At the ML-r2SCAN+rVV10 level, the V_Al^{×} defect in Al2TiTe5 (C2/m, no. 12) (in the aluminum-rich limit) shows an E_form of 2.09 eV. According to ML-r2SCAN, the V_Se^{×} defect in Sr2SnSe2O2 (Aea2, no. 41) (in the selenium-rich limit) has an E_form of 2.04 eV. According to ML-r2SCAN, the V_Ca^{×} defect in CaAuSn (F-43m, no. 216) (in the calcium-rich limit) has an E_form of 2.86 eV. At the ML-r2SCAN level, a neutral Pd vacancy in Mg2Pd6Au (P42/mnm) (Pd-rich) shows an E_form of 0.98 eV. According to ML-HSE06, a neutral O vacancy in Ga4SnO8 (C2/m) (O-rich) has an E_form of 4.23 eV. According to ML-r2SCAN+U, a neutral O vacancy in CsFeSi3O8 (P-1) (O-rich) has an E_form of 4.80 eV. At the ML-r2SCAN level, the V_Co^{×} defect in Co6Sb2AsP3 (P-1, no. 2) (in the cobalt-rich limit) shows an E_form of 0.89 eV. At the ML-r2SCAN level, the V_Se^{×} defect in Co2MnFeSe4 (I-4, no. 82) (in the selenium-rich limit) shows an E_form of 3.61 eV. At the ML-r2SCAN level, the V_As^{×} defect in BaLa3As2AuO3 (R-3m, no. 166) (in the arsenic-rich limit) shows an E_form of 2.86 eV. At the ML-r2SCAN level, a neutral Ag vacancy in Sm2IrAg (P21/m) (Ag-rich) shows an E_form of 0.82 eV. According to ML-r2SCAN+rVV10, the V_Tb^{×} defect in TbSb3Te6 (R3m, no. 160) (in the terbium-rich limit) has an E_form of 5.18 eV. According to ML-r2SCAN, the V_O^{×} defect in Ca2ScNbO6 (C2/m, no. 12) (in the oxygen-rich limit) has an E_form of 6.72 eV. According to ML-r2SCAN, the V_O^{×} defect in SrW4O6 (P4/mmm, no. 123) (in the oxygen-rich limit) has an E_form of 5.20 eV. At the ML-r2SCAN level, the V_Mo^{×} defect in ordered ZrW0.25Mo1.75O8 (P1, no. 1) (in the molybdenum-rich limit) shows an E_form of 11.39 eV. At the ML-r2SCAN level, the V_Ba^{×} defect in Ba3Al2 (R-3, no. 148) (in the barium-rich limit) shows an E_form of 1.07 eV. According to ML-r2SCAN, the V_Se^{×} defect in GaGeSe (R-3m, no. 166) (in the selenium-rich limit) has an E_form of 3.32 eV.